Formula; Symmetry; System; Method; Remark; Ionisation energy [eV]
BaMoS4; #88; (001) facet, from the bulk band edges; ML-DFT (r2SCAN); -; 6.1
Mg3SbP; P4/nmm; (001) surface, from the bulk band edges; ML-r²SCAN+rVV10; -; 4.4
RbMgAlP2; #14; (001) facet, from the bulk band edges; ML-hybrid DFT (HSE06); -; 2.1
KFeGe2O6; #15; (110) facet, from the bulk band edges; ML-r²SCAN+U; -; 6.8
C9H7BrZnS3O2; P-1; (103) surface, from the bulk band edges; ML-r²SCAN+rVV10; -; 5.9
BaSe; #225; (100) facet, from the bulk band edges; ML-hybrid DFT (HSE06); -; 4.9
C15H13MnN2O4; #2; (302) facet, from the bulk band edges; ML-hybrid DFT (HSE06); -; 5.8
C10H13IO5S; P-1; (01-1) surface, from the bulk band edges; ML-hybrid DFT (HSE06); -; 6.3
RbK2ErAs2O8; P-3m1; (0001) surface, from the bulk band edges; ML-hybrid DFT (HSE06); 4f levels left out; 6.8
MgZrN2; #141; (001) facet, from the bulk band edges; ML-hybrid DFT (HSE06); -; 4.7
CaMgSbF; #129; (100) facet, from the bulk band edges; ML-hybrid DFT (HSE06); -; 4.0
BiGaAl2O6; #15; (001) facet, from the bulk band edges; ML-hybrid DFT (HSE06); -; 7.2
LaIrF7; #14; (211) facet, from the bulk band edges; ML-DFT (r2SCAN); -; 7.0
Sr2YSbO6; #225; (331) facet, from the bulk band edges; ML-DFT (r2SCAN); -; 5.1
RaO; #194; (10-10) facet, from the bulk band edges; ML-hybrid DFT (HSE06); -; 3.3
PdMoO4; #15; (11-1) facet, from the bulk band edges; ML-DFT (r2SCAN); -; 6.7